Calculated results with some random noise added

1. baddeleyite (ZrO2), Hf occupying one Zr site directly beside one Ti atom in place of a host Zr atom: approximate HSE06 binding energy (positive if they attract) (Hf_Zr(0) + Ti_Zr(0) → Hf_Zr–Ti_Zr(0)) -0.31 eV
2. diamond cubic Si [Fd-3m], nearest-neighbor pair of an extra, interstitial Co atom and Ge on the Si site: approximate HSE06 E_B (neutral) -0.41 eV
3. BN [F-43m], arsenic hopping via vacancies, zinc-blende, on N's site, paired with a vacancy of N, charge +1: approximate HSE06 migration barrier (in all three dimensions) 7.04 eV
4. 4H-SiC, substitutional Si on the C sublattice paired with substitutional Ti on the Si sublattice: approximate HSE06 stabilization energy of the pair in Si_C(+1) + Ti_Si(0) + 2 h⁺ → Si_C–Ti_Si(+3) 1.56 eV
5. wurtzite AlN, nearest-neighbor pair of Zn in place of one Al atom and Ga on the Al site: approximate HSE06 binding energy (positive if they attract) (Ga_Al(0) + Zn_Al(0) → Ga_Al–Zn_Al(0)) 0.5 eV
6. diamond, S-on-C substitution in the first coordination shell of the S-on-C substitution: approximate HSE06 +1/0 thermodynamic level (from VBM) 3.64 eV
7. bixbyite In2O3, Al_In-W_In pair: approximate HSE06 binding energy in the neutral charge state 0 eV
8. α-quartz SiO2, 1NN complex of C on the Si sublattice with one C atom in place of a host Si atom: approximate HSE06 (remark: C_Si–C_Si(0) may not be converged) binding energy (positive if they attract) (C_Si(0) + C_Si(0) → C_Si–C_Si(0)) -0.68 eV
9. GeO2, Cl_O + V_O complex [+1], α-quartz: approximate r2SCAN long-range migration barrier (along [0 0 1]) 3.73 eV
10. monoclinic HfO2, W_Hf-Zr_Hf complex: approximate HSE06 (remark: some electrons of W_Hf–Zr_Hf(-3) may be the host's own) -1/-3 thermodynamic level below the CBM 0.46 eV
11. alpha-Al2O3 [R-3c], vacancy of Al next to a vacancy of O: approximate HSE06 position of the -1/-2 level above the VBM 4.63 eV
12. ZrSiO4 [I41/amd], Cl on O moving with a neighbouring V_O with charge +3, zircon-type: approximate HSE06 migration barrier (in all three dimensions) 3.58 eV
13. Ga2O3, interstitial P atoms in the +5 charge state, β-phase: approximate r2SCAN (remark: In r2SCAN a form with the displaced host atom further from the guest, or the host further rearranged, lies up to 0.2 eV below the lowest compact form) rate-limiting migration barrier (along [0 1 0]) 2.37 eV
14. β-Si3N4, Mg at a site normally held by Si directly beside one B atom in place of a host Si atom: approximate HSE06 (remark: the host may rearrange around B_Si–Mg_Si(+1)) binding energy for E_F pinned at the valence band's top 1.28 eV
15. GaN, diffusing Li interstitials carrying total charge +1, wurtzite: approximate r2SCAN migration enthalpy (along [0 0 1]) 1.19 eV
16. BeO, +1 state of Ru atom at an interstitial site, wurtzite, unpaired electrons: 1: approximate r2SCAN rate-limiting migration barrier (within the (0 0 1) plane) 0.47 eV
17. Ru, W on the Ru site paired with a Ru vacancy, hcp: approximate r2SCAN migration energy (in all three dimensions) 2.23 eV
18. InGaZnO4 [P2/m], Sn atom occupying an In site paired with a missing Zn atom, an ordered alloy: approximate HSE06 (remark: the host may rearrange around Sn_In–v_Zn(+1); Sn_In–v_Zn can rearrange into a lower defect) ε(+1/-1) − E_V 0.99 eV
19. TiO2, vacancy-assisted Sr on Ti sites (with V_Ti) in charge state -6, anatase: approximate r2SCAN (remark: The guest and the vacancy have formal charges of one sign, so they may repel, and be kept together only by the definition) migration barrier (along [1 0 0]) 1.85 eV
20. bulk 2H-MoS2, complex of a C_S substitution and substitutional O on the S sublattice: approximate HSE06 (remark: C_S–O_S(-1) has its parts in two layers) pair binding energy for a Fermi level at mid-gap -0.07 eV
21. zinc-blende GaAs [F-43m], As_Ga-Si_Ga complex: approximate HSE06 E(+3/+2) − E_VBM -0.33 eV
22. Si2N2O [Cmc21], V_N vacancy paired with a vacancy on the Si site: approximate HSE06 (remark: v_N–v_Si(-2) can rearrange into a lower defect; v_N–v_Si can rearrange into a lower defect; v_N(0) can rearrange into a lower defect; v_N can rearrange into a lower defect; the host may rearrange around v_Si(-2); v_Si can rearrange into a lower defect) association energy for v_N(0) + v_Si(-2) → v_N–v_Si(-2) 5.47 eV
23. germanium, complex of a N_Ge substitution and a Ge vacancy: approximate HSE06 transition level for -2/-3 relative to the VBM 0.64 eV
24. tetragonal SrTiO3, interstitial Mn in charge state +2, unpaired electrons: 3: approximate r2SCAN (remark: If the spin changes on the way, to 5 unpaired electrons, the barrier in r2SCAN in the smaller cell could be as low as 1.53 eV) energy barrier for diffusion (excluding formation) (in all three dimensions) 2.07 eV
25. zinc-blende BAs, C_As substitution beside arsenic replacing a boron atom: approximate HSE06 (remark: As_B–C_As can rearrange into a lower defect) binding energy (Fermi level at the conduction band's bottom) 1.35 eV
26. bixbyite Sc2O3, vacant O site adjacent to a single Sc vacancy: approximate HSE06 (remark: the host may rearrange around v_O–v_Sc(+2)) transition level above valence band (+2/-1) 1.3 eV
27. wurtzite ZnO, Cl substituting for O adjacent to an empty O lattice site: approximate HSE06 binding energy (attraction positive) for Cl_O(+1) + v_O(0) → Cl_O–v_O(+1) -0.08 eV
28. WSe2 [P63/mmc], interstitial In diffusion, bulk 2H, charge +1: approximate r2SCAN (remark: r2SCAN's barrier changed by -0.24 eV from the smaller supercell to the larger, so it may not be converged in the cell's size) energy barrier for diffusion (excluding formation) (within the (0 0 1) plane) 1.77 eV
29. InGaAs2, Ru_i^+2, ordered zinc-blende: approximate HSE06 (remark: At the highest saddle the closed shell isn't the lowest electronic state; If the spin changes on the way, to 2 unpaired electrons, the barrier in r2SCAN could be as low as 0.74 eV; If the spin changes on the way, to 2 unpaired electrons, the barrier in HSE06 could be as low as 0.81 eV) migration barrier (within the (0 0 1) plane) 1.29 eV
30. WS2 [P63/mmc], Pd on interstitial sites in the 0 charge state, bulk 2H: approximate r2SCAN migration enthalpy (within the (0 0 1) plane) 0.67 eV